Estimated by a model fitted to DFT

ML-estimated HSE06 hybrid DFT predicts that the Mg-H pair (Mg_C–H_i) in 4H-silicon carbide has a pair binding energy for neutral defects (> 0 is attractive) of 3.13 eV.
ML-predicted HSE06 hybrid DFT gives the Fe-N pair (Fe_i–N_i) in baddeleyite-type hafnium oxide (remark: shallow levels aren't counted) an acceptor ionization energy (0/−1) of 3.36 eV.